Estimates for ideal, clean interfaces

Q: What does estimated r2SCAN+rVV10 give for copper(111) deposited on TiO2-terminated barium titanate (001) (cubic perovskite structure) (remark: this method failed a lab check: a work of adhesion's change between two substrates)?
A: The W$_{sep}$ is 1.17 J m-2.

Task: estimate the estimated r2SCAN+rVV10 result for zirconium dodecaboride (100)/YGe(001).
Answer: W$_{sep}$ 2.48 J m-2

Task: estimate the estimated r2SCAN+rVV10 result for dititanium oxide (10$\bar{1}$0)/dimolybdenum carbide (111).
Answer: W$_{sep}$ 5.03 J m-2

Task: estimate the estimated r2SCAN+rVV10 result for iridium(001) deposited on Ru-terminated ruthenium monosilicide (111) (caesium chloride structure) (remark: this method has passed no lab check, and failed one on pairs that react).
Answer: W$_{sep}$ 4.42 J m-2

Task: estimate the estimated r2SCAN+rVV10 result for MnGa(001)/LuRh$_{2}$(111).
Answer: W$_{sep}$ 4.13 J m-2

Task: estimate the estimated r2SCAN+rVV10 result for bismuth indate (010)/rhombohedral germanium telluride (11$\bar{2}$0).
Answer: W$_{sep}$ 0.61 J m-2

Q: What does estimated r2SCAN+rVV10 give for niobium-tin(110)/Ti$_{2}$AlC(0001)?
A: The W$_{sep}$ is 4.03 J m-2.

Task: estimate the estimated r2SCAN+rVV10 result for NbPd$_{3}$(101)/LaMg$_{3}$(111).
Answer: W$_{sep}$ 3.52 J m-2

Q: What does estimated r2SCAN+rVV10 give for cubic cadmium selenide (111)A/tungsten disulfide (0001)?
A: The W$_{sep}$ is 0.27 J m-2.

Task: estimate the estimated r2SCAN+rVV10 result for PdHg(111)/trichromium silicide (100).
Answer: W$_{sep}$ 3.18 J m-2

Q: What does estimated r2SCAN+rVV10 give for Nb$_{5}$N$_{6}$(0001)/molybdenum diselenide (0001) (remark: this method failed a lab check: work of separation)?
A: The W$_{sep}$ is 1.48 J m-2.

Q: What does estimated r2SCAN+rVV10 give for NdPt$_{2}$(110)/c-BN(110) (remark: this method failed a lab check: work of separation)?
A: The W$_{sep}$ is 1.54 J m-2.

Task: estimate the estimated r2SCAN+rVV10 result for trichromium silicide (111)/calcium scandate (100) (remark: this method failed a lab check: work of separation).
Answer: W$_{sep}$ 1.7 J m-2

Q: What does estimated r2SCAN+rVV10 give for RbO(001)/lithium selenide (110)?
A: The W$_{sep}$ is 0.22 J m-2.

Task: estimate the estimated r2SCAN+rVV10 result for Si$_{3}$Ge(210) [diamond structure (310)]/barium zinc fluoride (010).
Answer: W$_{sep}$ 0.63 J m-2

Q: What does estimated r2SCAN+rVV10 give for chromium monoboride (021)/Ba$_{2}$NF(10$\bar{1}$4) (remark: this method failed a lab check: work of separation)?
A: The W$_{sep}$ is 2.1 J m-2.

Q: What does estimated r2SCAN+rVV10 give for hafnium digermanide (010)/hafnium dodecaboride (100)?
A: The W$_{sep}$ is 3.51 J m-2.

Q: What does estimated r2SCAN+rVV10 give for hafnium(0001)/aluminum antimonide (111)B (remark: this method failed a lab check: work of separation)?
A: The W$_{sep}$ is 2.9 J m-2.

Q: What does estimated r2SCAN+rVV10 give for osmium monosilicide (100)/tin dioxide (100)?
A: The W$_{sep}$ is 2.21 J m-2.

Q: What does estimated r2SCAN+rVV10 give for ScPt$_{3}$(100)/cadmium telluride (100) (remark: this method failed a lab check: work of separation)?
A: The W$_{sep}$ is 1.99 J m-2.

Task: estimate the estimated r2SCAN+rVV10 result for Fm-3m Co2FeAl(110) on Pm-3m ScPt(111).
Answer: W$_{sep}$ 3.34 J m-2

Q: What does estimated r2SCAN+rVV10 give for silver hexafluorotantalate (001)/strontium selenide (100)?
A: The W$_{sep}$ is 0.87 J m-2.

Q: What does estimated r2SCAN+rVV10 give for MgPd(110)/aluminum phosphide (110) (remark: this method failed a lab check: work of separation)?
A: The W$_{sep}$ is 1.71 J m-2.

Task: estimate the estimated r2SCAN+rVV10 result for lead(001) deposited on calcium molybdate (001) (scheelite structure) (remark: this method failed a lab check: a work of adhesion's change between two substrates).
Answer: W$_{sep}$ 0.35 J m-2

Q: What does estimated r2SCAN+rVV10 give for LaPb$_{3}$(111)/PtTe(0001)?
A: The W$_{sep}$ is 0.98 J m-2.

Task: estimate the estimated r2SCAN+rVV10 result for P63/mmc V2AlC(10-10) on P63/mmc MoSe2(0001) (remark: this method failed a lab check: work of separation).
Answer: W$_{sep}$ 0.59 J m-2

Q: What does estimated r2SCAN+rVV10 give for copper(I) chloride (111)A/Ag$_{2}$BaS$_{2}$(0001)?
A: The W$_{sep}$ is 0.39 J m-2.

Q: What does estimated r2SCAN+rVV10 give for TaNi$_{2}$(001)/TiRu(110)?
A: The W$_{sep}$ is 4.54 J m-2.

Q: What does estimated r2SCAN+rVV10 give for platinum(111)/palladium monogermanide (101)?
A: The W$_{sep}$ is 3.61 J m-2.

Q: What does estimated r2SCAN+rVV10 give for dicobalt silicide (001)/Hf$_{3}$Ge$_{2}$(110)?
A: The W$_{sep}$ is 4.62 J m-2.

Task: estimate the estimated r2SCAN+rVV10 result for Fd-3m Lu2Ti2O7(100) on R-3c AlF3(01-12).
Answer: W$_{sep}$ 1.36 J m-2

Task: estimate the estimated r2SCAN+rVV10 result for R-3m Y2C(0001) on P63/mmc Ti3Al(10-10).
Answer: W$_{sep}$ 2.59 J m-2